Machine-learning estimates, not calculations

Pbam Y4C5(100) on Pm-3n Mo3Ge(111) by surrogate r2SCAN+rVV10 => W_sep 2.51 J m-2
Mg (0001) on a cubic perovskite-type KTaO₃ (110) substrate by surrogate r2SCAN+rVV10 (remark: this method failed a lab check: a work of adhesion's change between two substrates) => W_sep 0.96 J m-2
Cr (110) on a Sr-terminated orthorhombic perovskite-type SrHfO₃ (010) substrate by surrogate r2SCAN+rVV10 (remark: this method failed a lab check: a work of adhesion's change between two substrates) => W_sep 1.38 J m-2
R-3m Sb(0001) on R-3m NaInS2(10-14) by surrogate r2SCAN+rVV10 (remark: this method failed a lab check: work of separation) => W_sep 0.33 J m-2
P6/mmm LaZn5(10-10) on Cmcm BaPd(010) by surrogate r2SCAN+rVV10 => W_sep 1.54 J m-2
Pm-3m HoTl(100) on Pm-3m BaZrO3(100) by surrogate r2SCAN+rVV10 (remark: this method failed a lab check: work of separation) => W_sep 2.26 J m-2
I4̄2d ZnSnSb₂ (110)/Pn3̄m Cu₂O (110) by surrogate r2SCAN+rVV10 => W_sep 1.42 J m-2
P63/mmc Sr(10-10) on P6/mmm YGa2(10-11) by surrogate r2SCAN+rVV10 => W_sep 1.5 J m-2